Machine-learning estimates, not calculations

Formula, Theory, Remark, Result
MoSi2(001) (molybdenum disilicide type) covered by Sb(0001), ML-predicted r²SCAN+rVV10, "this method has passed no lab check, and failed one on pairs that react", interface separation energy 1 J/m^2
F-43m GaAs(111)B on R-3m Sr2NI(0001), ML-predicted r²SCAN+rVV10, -, work of separation per unit area 0.2 J/m^2
cubic HoTl(111) covered by hexagonal Hf2S(0001), ML-predicted r²SCAN+rVV10, -, work of separation per unit area 2.7 J/m^2
cubic NdSe(100) covered by cubic ScSe(100), ML-predicted r²SCAN+rVV10, -, work of separation per unit area 0.7 J/m^2
P6422 TaSi2(10-10) on Fm-3m Ir(110), ML-predicted r²SCAN+rVV10, -, work of separation per unit area 5.7 J/m^2
bcc Li(100) covered by monoclinic Ir4Si5(001), ML-predicted r²SCAN+rVV10, -, work of separation per unit area 2.4 J/m^2
orthorhombic NiSi(001) covered by rutile RuO2(110), ML-predicted r²SCAN+rVV10, -, work of separation per unit area 2.8 J/m^2
Ti(0001) on RuO2(100) (rutile structure), ML-predicted r²SCAN+rVV10, "this method has passed no lab check, and failed one on pairs that react", interface separation energy 7.7 J/m^2
cubic SrS(100) covered by tetragonal CdGeAs2(110), ML-predicted r²SCAN+rVV10, -, work of separation per unit area 0.5 J/m^2
tetragonal AlGaAs2(100) [zincblende (110)] covered by orthorhombic AlInN2(100) [wurtzite (11-20)], ML-predicted r²SCAN+rVV10, -, work of separation per unit area 1.6 J/m^2
tetragonal HgCdTe2(100) [zincblende (110)] covered by orthorhombic ScGe(010), ML-predicted r²SCAN+rVV10, this method failed a lab check: work of separation, work of separation per unit area 1.2 J/m^2
HfSiO4(100) (zircon type) covered by Li(110), ML-predicted r²SCAN+rVV10, this method failed a lab check: a work of adhesion's change between two substrates, interface separation energy 1.2 J/m^2
R3c BiAlO3(11-20) on Immm Na2PtO2(001), ML-predicted r²SCAN+rVV10, -, work of separation per unit area 1.2 J/m^2
Ag(111) on V2C(110) (ζ-Fe2N structure), ML-predicted r²SCAN+rVV10, "this method has passed no lab check, and failed one on pairs that react", interface separation energy 2.5 J/m^2
rhombohedral SrSn2As2(0001) covered by orthorhombic HfSi2(001), ML-predicted r²SCAN+rVV10, -, work of separation per unit area 0.9 J/m^2
cubic Mg2Sn(111) covered by cubic FeNi3(111), ML-predicted r²SCAN+rVV10, this method failed a lab check: work of separation, work of separation per unit area 2 J/m^2
rhombohedral Al4C3(0001) covered by hexagonal CuS(0001), ML-predicted r²SCAN+rVV10, this method failed a lab check: work of separation, work of separation per unit area 1.1 J/m^2
monoclinic Ni3Sn4(100) covered by rutile IrO2(110), ML-predicted r²SCAN+rVV10, -, work of separation per unit area 2.4 J/m^2
La2SiO5(−101) (X1 oxyorthosilicate type) covered by Pt(111), ML-predicted r²SCAN+rVV10, this method failed a lab check: a work of adhesion's change between two substrates, interface separation energy 1.2 J/m^2
hexagonal ZnO(0001)A covered by cubic FeRh(111), ML-predicted r²SCAN+rVV10, this method failed a lab check: work of separation, work of separation per unit area 3.1 J/m^2
orthorhombic Cu2SnTe3(121) covered by tetragonal Zr5Te4(100), ML-predicted r²SCAN+rVV10, -, work of separation per unit area 0.9 J/m^2
Fm-3m Au(100) on P63/mmc Os(10-11), ML-predicted r²SCAN+rVV10, -, work of separation per unit area 3.6 J/m^2
orthorhombic ZnSb(010) covered by hexagonal Ti(0001), ML-predicted r²SCAN+rVV10, this method failed a lab check: work of separation, work of separation per unit area 2.4 J/m^2
SiO2(100) (rutile structure) covered by Rh(001), ML-predicted r²SCAN+rVV10, this method failed a lab check: a work of adhesion's change between two substrates, interface separation energy 0.5 J/m^2